# Predictions of a model fitted to DFT for possibly hypothetical materials (not first-principles results)

Au2Bi–GaN(0001) interface by ML-r²SCAN with HSE06 band edges (remark: this method failed a lab check) -> electron barrier 0.84 eV
rhombohedral MgZnSeS (space group R3m), Se-site Cl (Cl_Se) by ML-r²SCAN with HSE06 band edges (remark: further charges may be stable) -> transition level above valence band (0/-1) 3.08 eV
Ru(0001) coating on Ti-terminated PbTiO3(100) (tetragonal perovskite type) by ML-r²SCAN+rVV10 with HSE06 band edges -> electron barrier 0.77 eV
InTiNbO6 (space group P-31c) by ML-r2SCAN meta-GGA -> static dielectric constant 42.2
Cr(110) coating on BeAl2O4(100) (olivine type) by ML-r²SCAN+rVV10 with HSE06 band edges -> electron barrier 4.49 eV
Si46Sb5Se49 glass by ML-r²SCAN with HSE06's shift (remark: a learned potential made the glass; this method failed a lab check) -> predicted Tauc gap 1.81 eV
orthorhombic SrHoZrPt3 (space group Pnnm), (110)-oriented surface by ML-r2SCAN meta-GGA -> surface energy 1.07 J/m2
Ba3(AsSe4)(AsO4) (space group P-1) by ML-r2SCAN meta-GGA -> electronic permittivity by r2SCAN 4.59
triclinic Cs5CI4 (space group P-1) by ML-r2SCAN meta-GGA -> formation energy -1.37 eV/atom
CaV2S6 (space group C2/m), S migration by the vacancy mechanism, charge: -2, path: the easiest by ML-HSE06 on a learned potential's paths -> migration barrier 0.67 eV
trigonal Li3YSb2 (space group P-3m1) by ML-r²SCAN+rVV10 -> plasma frequency 0.74 eV
IrGe(011) (Pnma)/Fe4N(100) (Pm-3m) by ML-r²SCAN+rVV10 (remark: this method failed a lab check) -> work of separation 3.52 J/m²